Estimates, from a fitted model

compound | ML-estimated highest phonon frequency [cm⁻¹]
Zr0.7Ti0.3N (Fm-3m): 550
NdBi₆CrSe₂O₁₀: 600
K₃AsS₄: 430
CsYS2: 280
Sn₀.₉₄Al₀.₀₆O₂: 810
Co₂MgTeO₆: 740
NaTmSiO₄: 980
cubic Li₂.₆₃Mn₃Ni₀.₃₇O₈ (P4₃32): 680